Within ML-r2SCAN+rVV10, a-Hf56In23Mg10Sb11 (remark: a learned potential made the glass) is found to have a formation energy of -0.13 eV/atom.
Within ML-r2SCAN+rVV10, melt-quenched amorphous Zr0.82Al0.12Si0.06O1.94 (remark: a learned potential made the glass) is found to have a formation energy of -3.57 eV/atom.
Within ML-r2SCAN+rVV10, melt-quenched amorphous Ta0.7Y0.3O2.2 (remark: a learned potential made the glass) is found to have a formation energy of -3.28 eV/atom.
Within ML-r2SCAN+rVV10, melt-quenched amorphous K0.72Zr0.25W0.03O0.95 (remark: a learned potential made the glass) is found to have a formation energy of -2.50 eV/atom.
Within ML-r2SCAN+rVV10, melt-quenched amorphous Si0.84Ba0.1B0.06OxNy (N/(N+O) = 0.34) (remark: a learned potential made the glass) is found to have a formation energy of -2.27 eV/atom.
Within ML-r2SCAN+rVV10, amorphous Sn19As7Te44Se30 (remark: a learned potential made the glass) is found to have a formation energy of -0.06 eV/atom.
Within ML-r2SCAN+rVV10, amorphous Hf67Ti17Zr16 oxide (remark: a learned potential made the glass) is found to have a formation energy of -3.66 eV/atom.
Within ML-r2SCAN+rVV10, amorphous Al86B14 oxynitride with 24% N (remark: a learned potential made the glass) is found to have a formation energy of -2.64 eV/atom.
amorphous Sb39Ga32Sn29 oxide was studied in ML-r2SCAN+rVV10 (remark: a learned potential made the glass), where its formation energy equals -1.72 eV/atom.
Within ML-r2SCAN+rVV10, amorphous Pd46In32Ga12Sn10 oxide (remark: a learned potential made the glass) is found to have a formation energy of -1.50 eV/atom.
a-B23Co65Nb12 was studied in ML-r2SCAN meta-GGA (remark: a learned potential made the glass), where its formation energy equals -0.04 eV/atom.
Within ML-r2SCAN+rVV10, melt-quenched amorphous Y0.93P0.07O1.57 (remark: a learned potential made the glass) is found to have a formation energy of -3.75 eV/atom.
Within ML-r2SCAN meta-GGA, amorphous Co71B21Al8 (remark: a learned potential made the glass) is found to have a formation energy of -0.03 eV/atom.
Within ML-r2SCAN+rVV10, amorphous As36Te22Si16Se26 (remark: a learned potential made the glass) is found to have a formation energy of -0.07 eV/atom.
amorphous As21Ge6Se66S7 was studied in ML-r2SCAN+rVV10 (remark: a learned potential made the glass), where its formation energy equals -0.03 eV/atom.
Within ML-r2SCAN+rVV10, melt-quenched amorphous Ti0.74Zn0.19Ca0.07O1.74 (remark: a learned potential made the glass) is found to have a formation energy of -3.09 eV/atom.
Within ML-r2SCAN+rVV10, melt-quenched amorphous As25Sb14Si5Te56 (remark: a learned potential made the glass) is found to have a formation energy of 0.06 eV/atom.
melt-quenched amorphous Si0.5Al0.34Sr0.16O1.67 was studied in ML-r2SCAN+rVV10 (remark: a learned potential made the glass), where its formation energy equals -3.14 eV/atom.
melt-quenched amorphous B0.61Ge0.25W0.14O1.835 was studied in ML-r2SCAN+rVV10 (remark: a learned potential made the glass), where its formation energy equals -2.24 eV/atom.
Within ML-r2SCAN+rVV10, melt-quenched amorphous Ba28Se72 (remark: a learned potential made the glass) is found to have a formation energy of -0.92 eV/atom.
melt-quenched amorphous Si0.83B0.13Ge0.04O1.935 was studied in ML-r2SCAN+rVV10 (remark: a learned potential made the glass), where its formation energy equals -2.88 eV/atom.
amorphous Al36Ti35Hf29 oxide was studied in ML-r2SCAN+rVV10 (remark: a learned potential made the glass), where its formation energy equals -3.40 eV/atom.
Within ML-r2SCAN meta-GGA, a-Ni23Zr77 (remark: a learned potential made the glass) is found to have a formation energy of -0.10 eV/atom.
melt-quenched amorphous Ge24S76 was studied in ML-r2SCAN+rVV10 (remark: a learned potential made the glass), where its formation energy equals -0.18 eV/atom.